Estimated by a model fitted to DFT

When CuGaO2(01-12) [R-3m] on top of Na2PtO2(001) [Immm] is calculated with ML-predicted r2SCAN+rVV10, the work of separation W_sep is 0.81 J/m2. When Li(110)/RuSi(110) (caesium chloride type) is calculated with ML-predicted r2SCAN+rVV10 (remark: this method has passed no lab check, and failed one on pairs that react), the work of separation W_sep is 2.11 J/m2. When P-6m2 MoC(10-11) on Immm Na2PtO2(011) is calculated with ML-predicted r2SCAN+rVV10 (remark: this method failed a lab check: work of separation), the work of separation W_sep is 0.8 J/m2. When Fd-3m Ti2C(100) on P213 CoSi(100) is calculated with ML-predicted r2SCAN+rVV10, the work of separation W_sep is 3.94 J/m2. When Bi4Se3(0001) [R-3m] on top of Co2Si(101) [Pnma] is calculated with ML-predicted r2SCAN+rVV10, the work of separation W_sep is 1.72 J/m2. We ran ML-predicted r2SCAN+rVV10 on NdSe2(100) [P21/c] on top of SrTiO3(100) [Pm-3m] and found that its work of separation W_sep is 0.91 J/m2. We ran ML-predicted r2SCAN+rVV10 on Pm-3m YbIn(100) on Fm-3m NaCl(100) (remark: this method failed a lab check: work of separation) and found that its work of separation W_sep is 0.6 J/m2. When NbRh3(110) [Pm-3m] on top of HoTl(110) [Pm-3m] is calculated with ML-predicted r2SCAN+rVV10, the work of separation W_sep is 4.18 J/m2. We ran ML-predicted r2SCAN+rVV10 on I4/m Ta4N5(100) on Pnma IrGe(101) and found that its work of separation W_sep is 2.45 J/m2. We ran ML-predicted r2SCAN+rVV10 on BaO(100) [Fm-3m] on top of Ca2AsI(10-14) [R-3m] and found that its work of separation W_sep is 0.6 J/m2. We ran ML-predicted r2SCAN+rVV10 on Fm-3m Au(111) on Fm-3m KI(100) (remark: this method failed a lab check: work of separation) and found that its work of separation W_sep is 0.48 J/m2. We ran ML-predicted r2SCAN+rVV10 on CuZn(110) on W2C(101) (ζ-Fe2N structure) (remark: this method has passed no lab check, and failed one on pairs that react) and found that its work of separation W_sep is 3.05 J/m2. When I4/mcm Hf2Si(211) on Fm-3m RbCl(110) is calculated with ML-predicted r2SCAN+rVV10 (remark: this method failed a lab check: work of separation), the work of separation W_sep is 0.6 J/m2. We ran ML-predicted r2SCAN+rVV10 on Au(111)/B-ended ZrB2(0001) (aluminium diboride type) (remark: this method has passed no lab check, and failed one on pairs that react) and found that its work of separation W_sep is 2.75 J/m2. When CaH2(001) [Pnma] on top of Na2PtO2(011) [Immm] is calculated with ML-predicted r2SCAN+rVV10, the work of separation W_sep is 0.56 J/m2. When Sn(100)/N-ended Ta2N(−12−11) (ε-Fe2N type) is calculated with ML-predicted r2SCAN+rVV10 (remark: this method has passed no lab check, and failed one on pairs that react), the work of separation W_sep is 1.84 J/m2.